# Predictions of a model fitted to DFT for known or invented materials (not first-principles results)

1. CaPt₁₁Si (C2/m, monoclinic): ML-DFT (r2SCAN) density of states at the Fermi level 0.82 per eV per atom
2. Ti₂VIr₃ (Pmma, orthorhombic): ML-DFT (r2SCAN) Im ε_inter at ħω = 1.5 eV 31.3
3. La₃Th₂Mg₈VGaS₁₉ (P1̄, triclinic), 300 K: ML-DFT (r2SCAN) anharmonic phonon line width in % of frequency (heat-capacity-weighted average) 3.35
4. YSc₂In₃Se₆ (P4₂/m, tetragonal): ML-r2SCAN shifted to the HSE06 gap + SOC direct absorption onset at α = 1 μm⁻¹ 1.49 eV